Calculated results with some random noise added

* cubic scandium sesquioxide, Vac$_{O}$–Vac$_{O}$ center: approximate hybrid DFT (HSE06) complex binding energy (neutral defects, > 0 is attractive) 0.1 eV
* ordered Hf$_{0.5}$Zr$_{0.5}$O$_{2}$ (space group Pc, No. 7), C$_{O}$–Y$_{Hf}$ center, compositionally ordered alloy: approximate hybrid DFT (HSE06) complex binding energy ((C$_{O}$–Y$_{Hf}$)$^{-}$ formed from C$_{O}^{0}$ + Y$_{Hf}^{-}$, > 0 is attractive) 0.14 eV
* 4H-carborundum (space group P6$_{3}$mc, No. 186), B$_{C}$–Ge$_{Si}$ center: approximate hybrid DFT (HSE06) complex binding energy ((B$_{C}$–Ge$_{Si}$)$^{+}$ formed from B$_{C}^{+}$ + Ge$_{Si}^{0}$, > 0 is attractive) 0.39 eV
* cubic yttrium sesquioxide, F$_{O}$–Si$_{Y}$ center: approximate hybrid DFT (HSE06) complex binding energy ((F$_{O}$–Si$_{Y}$)$^{2-}$ formed from F$_{O}^{-}$ + Si$_{Y}^{-}$, > 0 is attractive) 1.07 eV
* indium monophosphide, Be$_{In}$–Cd$_{In}$ center: approximate hybrid DFT (HSE06) complex binding energy ((Be$_{In}$–Cd$_{In}$)$^{2-}$ formed from Be$_{In}^{-}$ + Cd$_{In}^{-}$, > 0 is attractive) 0.09 eV
* rutile germanium(IV) oxide, N$_{O}$–Vac$_{O}$ center: approximate hybrid DFT (HSE06) complex binding energy (n-type limit, E$_{F}$ = E$_{c}$, > 0 is attractive) 0.41 eV
* zinc monoxide, Cl$_{O}$–Vac$_{O}$ center: approximate hybrid DFT (HSE06) complex binding energy (neutral defects, > 0 is attractive) 0.13 eV
* wurtzite GaN (space group P63mc), In on Ga's site next to S on N's site: approximate hybrid DFT (HSE06) complex binding energy (neutral defects, > 0 is attractive) -0.6 eV
* monoclinic zirconium(IV) oxide, N$_{O}$–Sr$_{Zr}$ center: approximate hybrid DFT (HSE06) complex binding energy ((N$_{O}$–Sr$_{Zr}$)$^{-}$ formed from N$_{O}^{+}$ + Sr$_{Zr}^{2-}$, > 0 is attractive) 1.12 eV
* monoclinic gallium sesquioxide, Cl$_{O}$–N$_{O}$ center: approximate hybrid DFT (HSE06) (remark: Cl_O–N_O(+4) may not be converged) complex binding energy ((Cl$_{O}$–N$_{O}$)$^{4+}$ formed from Cl$_{O}^{+}$ + N$_{O}^{3+}$, > 0 is attractive) -1.45 eV
* cubic diamond (carbon), Mg$_{C}$–Vac$_{C}$ center: approximate hybrid DFT (HSE06) (remark: Mg_C–v_C(-3) may not be converged) complex binding energy ((Mg$_{C}$–Vac$_{C}$)$^{3-}$ formed from Mg$_{C}^{2-}$ + Vac$_{C}^{-}$, > 0 is attractive) 6.73 eV
* α-tin(II) oxide (space group P4/nmm, No. 129), In$_{Sn}$–In$_{Sn}$ center: approximate hybrid DFT (HSE06) complex binding energy (neutral defects, > 0 is attractive) 0.88 eV
* alpha-Al2O3 (space group R-3c), La on Al's site next to interstitial Cu: approximate hybrid DFT (HSE06) (remark: the host may rearrange around La_Al–Cu_i(-1); the host may rearrange around Cu_i(-1)) complex binding energy ((La$_{Al}$–Cu$_{i}$)$^{-}$ formed from La$_{Al}^{0}$ + Cu$_{i}^{-}$, > 0 is attractive) 1.12 eV
* CaF2 (space group Fm-3m), Y on Ca's site next to interstitial H: approximate hybrid DFT (HSE06) complex binding energy ((Y$_{Ca}$–H$_{i}$)$^{0}$ formed from Y$_{Ca}^{+}$ + H$_{i}^{-}$, > 0 is attractive) 1.09 eV
* 2H-moly disulfide, Cl$_{S}$–F$_{S}$ center: approximate hybrid DFT (HSE06) (remark: Cl_S–F_S(+2) has its parts in two layers) complex binding energy ((Cl$_{S}$–F$_{S}$)$^{2+}$ formed from Cl$_{S}^{+}$ + F$_{S}^{+}$, > 0 is attractive) -0.35 eV
* tetragonal strontium titanium trioxide, Mg$_{Ti}$–H$_{i}$ center: approximate hybrid DFT (HSE06) (remark: sensitive to the host's soft mode; the perfect host can distort, which the reference lacks) complex binding energy ((Mg$_{Ti}$–H$_{i}$)$^{-}$ formed from Mg$_{Ti}^{2-}$ + H$_{i}^{+}$, > 0 is attractive) 0.27 eV